{"formula": "Cu3Se8", "sg": "R-3", "xc": "ML-DFT-r2SCAN", "bulk modulus K [GPa]": 54}
{"formula": "non-crystalline Ta0.55W0.45OxNy (N/(N+O) = 0.38)", "xc": "ML-DFT-r2SCAN", "remark": "a learned potential made the glass", "static relative permittivity": 20.2}
{"formula": "Ni3Se4O10F2", "sg": "C2/m, monoclinic", "case": "300 K", "xc": "ML-r²SCAN+U", "lattice thermal conductivity κ_pure of isotopically pure material [W/mK]": 2.32}
{"formula": "cubic RbCl(110)/tetragonal OsAl2(001) interface", "xc": "ML-r²SCAN+rVV10", "remark": "this method failed a lab check", "ideal work of separation (W_sep) [J/m2]": 0.43}
{"formula": "In0.75Al0.25As/In0.8125Al0.1875As0.875Sb0.125 on Al0.5Ga0.5Sb(001)", "xc": "ML-HSE06 + SOC", "remark": "this method failed a lab check", "band offset VBM(first layer) − VBM(second layer) [eV]": -0.09}
{"formula": "ZrCr2 on diamond(111)", "xc": "ML-r²SCAN with HSE06 band edges", "remark": "this method failed a lab check", "Schottky barrier height for electrons [eV]": 3.84}
{"formula": "La5AuGa4", "sg": "P4/mmm, tetragonal", "xc": "ML-DFT-r2SCAN", "intraband plasma frequency [eV]": 3.15}
{"formula": "ZnAg", "sg": "Pm-3m, cubic", "xc": "ML-DFT-r2SCAN", "intraband plasma frequency [eV]": 9.74}
{"formula": "Al0.875Ga0.125Sb/In0.625Ga0.375As0.5Sb0.5 on InAs(001)", "xc": "ML-HSE06 + SOC", "remark": "this method failed a lab check", "band offset VBM(first layer) − VBM(second layer) [eV]": -0.14}
{"formula": "BiIn24Sc7N32", "sg": "P1, triclinic", "xc": "ML-DFT-r2SCAN", "r2SCAN electronic dielectric constant": 7.39}
{"formula": "a-Sc₀.₅₈Si₀.₂₇Al₀.₁₅O₁.₆₄", "xc": "ML-DFT-r2SCAN", "remark": "a learned potential made the glass", "static relative permittivity": 12.4}
{"formula": "GdAlTeO6", "sg": "P-31c, trigonal", "case": "temperature: 300", "xc": "ML-DFT-r2SCAN", "isotopically pure average lattice thermal conductivity at 300 K (r2SCAN, BTE) [W/mK]": 10.5}
{"formula": "non-crystalline Ge27Sn4Te69", "xc": "ML-r²SCAN+rVV10", "remark": "a learned potential made the glass", "elastic modulus [GPa]": 22.1}
{"formula": "cubic NbN(100) on top of tetragonal Ba2OTe(001)", "xc": "ML-r²SCAN+rVV10 with HSE06 band edges", "remark": "this method failed a lab check", "Schottky barrier height for electrons [eV]": 0.24}
{"formula": "CaSnBi4", "sg": "Cmcm, orthorhombic", "xc": "ML-r²SCAN+rVV10", "intraband plasma frequency [eV]": 4.66}
{"formula": "BaAgSF", "sg": "P4/nmm, tetragonal", "case": "neutral F-site vacancy (V_F), in the fluorine-rich limit", "xc": "ML-DFT-r2SCAN", "energy of formation [eV]": 6.45}
{"formula": "Y2C on Ge(100)", "xc": "ML-r²SCAN with HSE06 band edges", "remark": "this method failed a lab check", "Schottky barrier height for electrons [eV]": 0.24}
{"formula": "ML SnO supported on Ti(10-11)", "xc": "ML-r²SCAN+rVV10 with HSE06 band edges", "remark": "this method failed a lab check", "Schottky barrier height for electrons [eV]": 1.73}
{"formula": "Sr3Ca3Ti4O14", "sg": "C2/c, monoclinic", "xc": "ML-r²SCANh", "clamped-ion dielectric permittivity ε(∞)": 4.74}
{"formula": "NiOs12Sn3O32", "sg": "P1", "xc": "ML-PBE0", "formation energy per atom [eV/atom]": -1.10}
{"formula": "HfO2(111) (baddeleyite type) with a Zn(0001) overlayer", "xc": "ML-r²SCAN+rVV10 with HSE06 band edges", "Schottky barrier height for electrons [eV]": 1.50}
{"formula": "C6H4Br2", "sg": "Cmcm", "xc": "ML-r²SCAN+rVV10", "effective mass of electrons [m_e]": 1.73}
{"formula": "non-crystalline Zn0.54Mg0.3Hf0.16O1.16", "xc": "ML-r²SCAN+rVV10", "remark": "a learned potential made the glass", "density ρ [g/cm³]": 5.74}
{"formula": "PaFe6TeO16", "sg": "P21/m, monoclinic", "xc": "ML-DFT-HSE06", "estimated energy band gap [eV]": 0.82}
{"formula": "Ga4Sb3P", "sg": "I-42m, tetragonal", "case": "Fe-for-Ga substitution (Fe_Ga)", "xc": "ML-r²SCAN+rVV10 with HSE06 band edges", "remark": "further charges may be stable", "E(0/−1) - E_VBM [eV]": 0.29}
{"formula": "CaPd6Cu6", "sg": "Immm", "xc": "ML-DFT-r2SCAN", "electron-phonon resistivity at 300 K [μΩ·cm]": 6.7}
{"formula": "tetragonal Zr2Si(211) on top of tetragonal FeF2(101)", "xc": "ML-r²SCAN+rVV10 with HSE06 band edges", "remark": "this method failed a lab check", "Schottky barrier height for electrons [eV]": 1.94}
{"formula": "barium fluoride (BaF2)", "sg": "Fm-3m, cubic", "case": "Pr-for-Ba substitution (Pr_Ba), in the growth environment that most promotes this defect", "xc": "ML-r²SCAN with HSE06 band edges", "remark": "further charges may be stable", "defect formation enthalpy with the Fermi energy at midgap [eV]": -2.63}
{"formula": "InAs/In0.6875Ga0.3125As0.1875P0.8125 heterojunction on InAs(001)", "xc": "ML-HSE06 + SOC", "remark": "this method failed a lab check", "band offset CBM(second layer) − CBM(first layer) [eV]": 0.39}
{"formula": "Nb3Ir/a-SiO2 interface", "xc": "ML-DFT-r2SCAN", "remark": "a learned potential made the glass", "unrelaxed W_sep [J/m2]": 2.04}
{"formula": "LaYbPdRu2", "sg": "P63/mmc, hexagonal", "xc": "ML-DFT-r2SCAN", "formation energy per atom [eV/atom]": -0.38}
{"formula": "Sc(0001) on Hf-ended SrHfO3(010) (orthorhombic perovskite structure)", "xc": "ML-r²SCAN+rVV10", "remark": "this method failed a lab check", "separation work [J/m2]": 2.09}